# Output of a DFT surrogate for possibly hypothetical materials (not calculations)

Calculations on Pt5MgGe (P4/mbm) with ML-r²SCAN yield a resistivity times mean free path along worst axis of 12.1 ×10⁻¹⁶ Ω m².
With ML-r²SCAN, we obtain for ScAlCuPd2PtRh2 (P4/mmm) a resistivity times mean free path along worst axis of 14.5 ×10⁻¹⁶ Ω m².
With ML-r²SCAN, we obtain for orthorhombic PtPd2Se4 (Imma) a resistivity times mean free path along worst axis of 43.2 ×10⁻¹⁶ Ω m².
Calculations on CoPd4Ge2 (R-3m) with ML-r²SCAN yield a resistivity times mean free path along worst axis of 24.6 ×10⁻¹⁶ Ω m².
With ML-r²SCAN, we obtain for tetragonal In4AlY2Ge2 (I4/mmm) a resistivity times mean free path along worst axis of 18.6 ×10⁻¹⁶ Ω m².
Calculations on orthorhombic AgPd2Ga (Cmcm) with ML-r²SCAN yield a resistivity times mean free path along worst axis of 15.8 ×10⁻¹⁶ Ω m².
With ML-r²SCAN, we obtain for monoclinic FeWSi (P2/m) a resistivity times mean free path along worst axis of 35.8 ×10⁻¹⁶ Ω m².
Calculations on hexagonal CuTiMg14 (P-6m2) with ML-r²SCAN yield a resistivity times mean free path along worst axis of 26.1 ×10⁻¹⁶ Ω m².
With ML-r²SCAN, we obtain for Sc11Ca9Zn4 (Cmmm) a resistivity times mean free path along worst axis of 69 ×10⁻¹⁶ Ω m².
Calculations on TaCrPt2 (P21/c) with ML-r²SCAN yield a resistivity times mean free path along worst axis of 29.3 ×10⁻¹⁶ Ω m².
Calculations on orthorhombic Zr2YN2 (Immm) with ML-r²SCAN yield a resistivity times mean free path along worst axis of 18.6 ×10⁻¹⁶ Ω m².
Calculations on trigonal Mo3Sc13 (P-3m1) with ML-r²SCAN yield a resistivity times mean free path along worst axis of 54 ×10⁻¹⁶ Ω m².